Estimates from a network trained on simulations for materials that may not exist (not first-principles results).

| Compound | Symmetry | Method | Remark | Result |
|---|---|---|---|---|
| orthorhombic Al6Cu9Ge5 | Cccm | ML-r2SCAN | - | predicted band gap 0.00 eV |
| HfO2 with a HfLa overlayer | - | ML-r2SCAN | a learned potential made the glass | W_sep (unrelaxed) 2.99 J m-2 |